## Zn₀.₁₂₅Cd₀.₈₇₅S₀.₁₈₇₅Se₀.₅Te₀.₃₁₂₅–magnesium selenide heterointerface (substrate: ZnTe(001))
ML-HSE06 + spin-orbit coupling results
remark: this method failed a lab check
conduction band offset Ec(MgSe) − Ec(Zn₀.₁₂₅Cd₀.₈₇₅S₀.₁₈₇₅Se₀.₅Te₀.₃₁₂₅): 1.06 eV